A fitted model's guesses

ML-r2SCAN+rVV10 predicts that Cs3Cd2Br3Cl4 (Immm) has a conduction-band effective mass of 0.41 mₑ.
ML-r2SCAN+U predicts that Sc2Mn2Cu3Ni2O8F8 (C2/c) has an estimated Eg of 1.27 eV.